Estimated by a model fitted to DFT

## R3c BiAlO3 (11-20) with a Pnma CaTiO3 (001) overlayer
surrogate r2SCAN+rVV10 results
work of separation: 2.85 J/m²